Estimates for ideal, clean interfaces

With ML-predicted r2SCAN+rVV10, we obtain for YbSi2(11-20) (P6/mmm) on a Nb3B4(001) (Immm) substrate a work of separation per unit area of 3.2 J/m2.
Calculations on Cu3Al(001) (Pmmn) on a Tb2O2Te(101) (I4/mmm) substrate with ML-predicted r2SCAN+rVV10 (remark: this method failed a lab check: work of separation) yield a work of separation per unit area of 1.24 J/m2.
Calculations on RuB2(001) (Pmmn) on a Sn(100) (I41/amd) substrate with ML-predicted r2SCAN+rVV10 yield a work of separation per unit area of 2.77 J/m2.
Calculations on Pm-3m TbMg(100) on P3121 BaZnO2(01-12) with ML-predicted r2SCAN+rVV10 (remark: this method failed a lab check: work of separation) yield a work of separation per unit area of 2.24 J/m2.
Calculations on Li(111) (Im-3m) on a HfS2(0001) (P-3m1) substrate with ML-predicted r2SCAN+rVV10 (remark: this method failed a lab check: work of separation) yield a work of separation per unit area of 1.39 J/m2.
With ML-predicted r2SCAN+rVV10, we obtain for TiAl(001) (P4/mmm) on a PtTe2(0001) (P-3m1) substrate a work of separation per unit area of 2.41 J/m2.
Calculations on TbMg(110) (Pm-3m) on a LaPt2(111) (Fd-3m) substrate with ML-predicted r2SCAN+rVV10 yield a work of separation per unit area of 2.31 J/m2.
Calculations on MgRh2O4(110) (Fd-3m) on a SrBiO3(10-1) (P21/c) substrate with ML-predicted r2SCAN+rVV10 yield a work of separation per unit area of 2.61 J/m2.
Calculations on W2B(001) (I4/mcm) on a ZrW2(100) (Fd-3m) substrate with ML-predicted r2SCAN+rVV10 yield a work of separation per unit area of 6.41 J/m2.
Calculations on Fm-3m Pb(100) on Fm-3m ScS(100) with ML-predicted r2SCAN+rVV10 yield a work of separation per unit area of 0.68 J/m2.
Calculations on Zr5Al3C(10-10) (P63/mcm) on a Zr5Si3(10-10) (P63/mcm) substrate with ML-predicted r2SCAN+rVV10 yield a work of separation per unit area of 4.15 J/m2.
Calculations on VH2(111) (Fm-3m) on a Bi2Te3(0001) (R-3m) substrate with ML-predicted r2SCAN+rVV10 (remark: this method failed a lab check: work of separation) yield a work of separation per unit area of 0.39 J/m2.
Calculations on CaGa4O7(100) (C2/c) on a K2PtS2(011) (Immm) substrate with ML-predicted r2SCAN+rVV10 yield a work of separation per unit area of 0.71 J/m2.
With ML-predicted r2SCAN+rVV10, we obtain for Pnnm Pd2B(010) on P212121 KAs(001) (remark: this method failed a lab check: work of separation) a work of separation per unit area of 1.14 J/m2.
Calculations on PdCoO2(01-15) (R-3m) on a Hf3Al3C5(0001) (P63/mmc) substrate with ML-predicted r2SCAN+rVV10 yield a work of separation per unit area of 3.69 J/m2.
Calculations on Fm-3m KI(110) on Cmc21 K2S3(010) with ML-predicted r2SCAN+rVV10 yield a work of separation per unit area of 0.28 J/m2.
Calculations on P-3m1 Sc2C(10-10) on Cmcm BaPdS2(110) with ML-predicted r2SCAN+rVV10 (remark: this method failed a lab check: work of separation) yield a work of separation per unit area of 2.44 J/m2.
Calculations on Ti(0001) (P63/mmc) on a Ba4As2O(101) (I4/mmm) substrate with ML-predicted r2SCAN+rVV10 (remark: this method failed a lab check: work of separation) yield a work of separation per unit area of 1.48 J/m2.
With ML-predicted r2SCAN+rVV10, we obtain for TaB(010) (Cmcm) on an Ag3PS4(100) (Pmn21) substrate (remark: this method failed a lab check: work of separation) a work of separation per unit area of 3.09 J/m2.
Calculations on R-3c Al2O3(01-12) on R-3m KPrTe2(10-14) with ML-predicted r2SCAN+rVV10 yield a work of separation per unit area of 0.88 J/m2.
With ML-predicted r2SCAN+rVV10, we obtain for BiI3(01-12) (R-3) on a GaP(110) (F-43m) substrate a work of separation per unit area of 0.33 J/m2.
With ML-predicted r2SCAN+rVV10, we obtain for ErSb(100) (Fm-3m) on a MnSe(100) (Fm-3m) substrate (remark: this method failed a lab check: work of separation) a work of separation per unit area of 0.91 J/m2.
Calculations on Nb6C5(11-1) (C2/m) on a V3S(101) (I-42m) substrate with ML-predicted r2SCAN+rVV10 yield a work of separation per unit area of 4.19 J/m2.
With ML-predicted r2SCAN+rVV10, we obtain for Nb2B3(010) (Cmcm) on a CaTi2O4(021) (Cmcm) substrate a work of separation per unit area of 3.47 J/m2.
With ML-predicted r2SCAN+rVV10, we obtain for Zr5Si3(10-10) (P63/mcm) on a ScAl3(110) (Pm-3m) substrate a work of separation per unit area of 3.25 J/m2.
Calculations on Fm-3m ZrB12(100) on Fd-3m ZnAl2S4(100) with ML-predicted r2SCAN+rVV10 (remark: this method failed a lab check: work of separation) yield a work of separation per unit area of 1.49 J/m2.
With ML-predicted r2SCAN+rVV10, we obtain for BaAg5(10-10) (P6/mmm) on a MgTe(10-10) (P63mc) substrate (remark: this method failed a lab check: work of separation) a work of separation per unit area of 1 J/m2.
With ML-predicted r2SCAN+rVV10, we obtain for Be(0001) in contact with MnP-structured NiSi(111) (remark: this method has passed no lab check, and failed one on pairs that react) an interface separation energy of 2.84 J/m2.
With ML-predicted r2SCAN+rVV10, we obtain for I4/mcm TiSb2(110) on Pna21 BeSiN2(100) (remark: this method failed a lab check: work of separation) a work of separation per unit area of 1.85 J/m2.
With ML-predicted r2SCAN+rVV10, we obtain for Sb(0001) in contact with Al-terminated γ-LiAlO2-structured LiAlO2(101) (remark: this method failed a lab check: a work of adhesion's change between two substrates) an interface separation energy of 0.37 J/m2.
Calculations on MnIr(110) (P4/mmm) on a BiF3(101) (Pnma) substrate with ML-predicted r2SCAN+rVV10 (remark: this method failed a lab check: work of separation) yield a work of separation per unit area of 1.43 J/m2.
With ML-predicted r2SCAN+rVV10, we obtain for YCu5(0001) (P6/mmm) on a Se(10-10) (P3121) substrate (remark: this method failed a lab check: work of separation) a work of separation per unit area of 2.94 J/m2.